Q: What does ML-RPBE give for the (130) surface of MnFe₆Al₅ (Cmmm)?
A: The RPBE-calculated sulfur adsorption energy ΔE_S* is -1.91 eV.